Surrogate-model predictions

monoclinic ordered Hf0.5Zr0.5O2 (space group Pc), Mn–Ta complex (Mn_Zr–Ta_Hf), an ordered alloy
functional: ML-estimated DFT-HSE06
association energy for neutral pair from neutral constituents (positive = bound): 2.99 eV

alpha-quartz SiO2 (space group P3221), Fe on Si's site next to Ga on O's site
functional: estimated DFT-HSE06
association energy for (Fe_Si–Ga_O)′′ formed from Fe_Si′ + Ga_O′ (positive = bound): -0.79 eV